Machine-learning estimates, not calculations

Calculations on a matlockite-type CaHBr (001)/hexagonal MoS$_{2}$ (0001) stack with surrogate r2SCAN+rVV10 yield a work of separation of 0.25 J/m².
Calculations on an orthorhombic FeAl$_{3}$Si$_{2}$ (110)/orthorhombic As$_{2}$O$_{5}$ (101) stack with surrogate r2SCAN+rVV10 (remark: this method failed a lab check: work of separation) yield a work of separation of 3.27 J/m².
With surrogate r2SCAN+rVV10, we obtain for a hexagonal Ru (0001)/cubic VFeSb (100) stack (remark: this method failed a lab check: work of separation) a work of separation of 3.69 J/m².
With surrogate r2SCAN+rVV10, we obtain for a hexagonal Sm (0001)/tetragonal La$_{2}$O$_{2}$Te (101) stack (remark: this method failed a lab check: work of separation) a work of separation of 1.08 J/m².
With surrogate r2SCAN+rVV10, we obtain for a body-centered cubic Mo (100)/hexagonal BaAgSb (0001) stack (remark: this method failed a lab check: work of separation) a work of separation of 1.17 J/m².
With surrogate r2SCAN+rVV10, we obtain for P63/mmc Ru(0001) on Pnma Ni3B(001) a work of separation of 5.03 J/m².
Calculations on Pm-3m PrB6(111) on Pm-3m CsCl(110) with surrogate r2SCAN+rVV10 (remark: this method failed a lab check: work of separation) yield a work of separation of 0.36 J/m².
Calculations on Pnma CaZrO3(010) on Pm-3m SrTiO3(110) with surrogate r2SCAN+rVV10 yield a work of separation of 1.71 J/m².
Calculations on R-3m CaCN2(11-20) on Fm-3m K2Te(110) with surrogate r2SCAN+rVV10 yield a work of separation of 0.69 J/m².
Calculations on a cubic LaCd (110)/cubic Si (111) stack with surrogate r2SCAN+rVV10 (remark: this method failed a lab check: work of separation) yield a work of separation of 2.67 J/m².
With surrogate r2SCAN+rVV10, we obtain for the La (001)–LiNbO$_{3}$ (11$\bar{2}$0) (lithium niobate structure) interface (remark: this method failed a lab check: a work of adhesion's change between two substrates) a work of separation of 1.84 J/m².
Calculations on an orthorhombic TiGe$_{2}$ (010)/body-centered cubic Li (110) stack with surrogate r2SCAN+rVV10 yield a work of separation of 1.64 J/m².
Calculations on a cubic LuPd (110)/zircon-type HfSiO$_{4}$ (110) stack with surrogate r2SCAN+rVV10 (remark: this method failed a lab check: work of separation) yield a work of separation of 1.84 J/m².
With surrogate r2SCAN+rVV10, we obtain for an orthorhombic LaRh (010)/cubic Co$_{2}$MnGa (110) stack a work of separation of 2.64 J/m².
With surrogate r2SCAN+rVV10, we obtain for a trigonal Sc$_{2}$C (0001)/tetragonal Sn (100) stack a work of separation of 2.89 J/m².
With surrogate r2SCAN+rVV10, we obtain for a hexagonal NbSe$_{2}$ (0001)/face-centered cubic Pd (111) stack a work of separation of 1.76 J/m².
With surrogate r2SCAN+rVV10, we obtain for the Ir (001)–TaC (001) (rock salt structure) interface (remark: this method has passed no lab check, and failed one on pairs that react) a work of separation of 4.16 J/m².
Calculations on a cubic Mo$_{3}$Ga (100)/orthorhombic CaSO$_{4}$ (010) stack with surrogate r2SCAN+rVV10 (remark: this method failed a lab check: work of separation) yield a work of separation of 0.87 J/m².
Calculations on a face-centered cubic Al (100)/Mn5Si3-type Ti$_{5}$Si$_{3}$ (10$\bar{1}$0) stack with surrogate r2SCAN+rVV10 yield a work of separation of 3.49 J/m².
With surrogate r2SCAN+rVV10, we obtain for a tetragonal Hf$_{2}$Ge (211)/tetragonal PrOCl (001) stack (remark: this method failed a lab check: work of separation) a work of separation of 0.63 J/m².
With surrogate r2SCAN+rVV10, we obtain for Ama2 Sr2SnS4(100) on P63/mmc LaSeF(0001) a work of separation of 0.96 J/m².
With surrogate r2SCAN+rVV10, we obtain for an orthorhombic HfSi$_{2}$ (010)/trigonal La$_{2}$O$_{3}$ (01$\bar{1}$1) stack (remark: this method failed a lab check: work of separation) a work of separation of 1.98 J/m².
Calculations on P4/mmm CoPt(001) on I4/mcm Hf2Si(101) with surrogate r2SCAN+rVV10 yield a work of separation of 4.6 J/m².
With surrogate r2SCAN+rVV10, we obtain for a cubic Ir (100)/D0a Cu$_{3}$Al (021) stack a work of separation of 4.88 J/m².
With surrogate r2SCAN+rVV10, we obtain for a tetragonal Pt$_{2}$Si (100)/rhombohedral Bi (01$\bar{1}$5) stack a work of separation of 1.39 J/m².
Calculations on Pnma SrCaSn(100) on P4/mmm K2PdCl4(001) with surrogate r2SCAN+rVV10 yield a work of separation of 1.2 J/m².
Calculations on a β-TeO$_{3}$ (01$\bar{1}$2)/rhombohedral Ge$_{4}$As$_{2}$Te$_{7}$ (0001) stack with surrogate r2SCAN+rVV10 yield a work of separation of 1.13 J/m².
Calculations on a cubic Co$_{2}$MnSi (111)/hexagonal ZrNi$_{3}$ (0001) stack with surrogate r2SCAN+rVV10 yield a work of separation of 3.89 J/m².
With surrogate r2SCAN+rVV10, we obtain for a tetragonal Pd$_{4}$S (001)/cubic Rb$_{2}$Te (111) stack (remark: this method failed a lab check: work of separation) a work of separation of 1.04 J/m².
Calculations on a cubic V$_{3}$Si (100)/tetragonal Sr$_{4}$As$_{2}$O (001) stack with surrogate r2SCAN+rVV10 (remark: this method failed a lab check: work of separation) yield a work of separation of 2.03 J/m².
Calculations on the Pd (111)–MgTiO$_{3}$ (0001) (ilmenite structure) interface with surrogate r2SCAN+rVV10 (remark: this method failed a lab check: a work of adhesion's change between two substrates) yield a work of separation of 0.99 J/m².
With surrogate r2SCAN+rVV10, we obtain for the Fe (110)–Ti$_{2}$N (101) (anti-rutile structure) interface (remark: this method has passed no lab check, and failed one on pairs that react) a work of separation of 3.42 J/m².